ML estimates for materials that may not exist

At the ML-r2SCAN+rVV10 with HSE06 band edges level, B (10-11) (R-3m) with a NiAl (110) (Pm-3m) overlayer (remark: this method failed a lab check) shows an E_c − E_F at the interface of 1.50 eV.
At the ML-r²SCAN level, Cu4 Ge1 Ni5 [P4/mmm] shows a ħω_p of 4.74 eV.
At the ML-r²SCAN level, amorphous niobium-boron-nitrogen-hydrogen (14 at.% Nb, 32 at.% B, 26 at.% N and 28 at.% H, 2.038 g/cc) (remark: a learned potential made the glass) shows a low-frequency dielectric constant of 9.4.
At the ML-r²SCAN level, In1 Mg3 N3 [P63/m] (at T = 300 K) shows a monoisotopic lattice thermal conductivity of 7.4 W/(m·K).
At the ML-r2SCAN+rVV10 level, amorphous Ni59Ba41 oxide (remark: a learned potential made the glass) shows an E-modulus of 50.5 GPa.
According to ML-r2SCAN+rVV10, Nb and S on each other's sites in Nb2S [P-3m1] (charge: 0) has a site-exchange energy for two neighboring atoms of 3.67 eV.
At the ML-r²SCAN level, In8 Sc3 Y9 Zn4 [P4/mmm] shows a bulk modulus B of 65 GPa.
According to ML-r2SCAN+rVV10 with HSE06 band edges, NiAl (110) in contact with Y2Si2O7 (110) (thortveitite structure) has an E_c − E_F at the interface of 2.29 eV.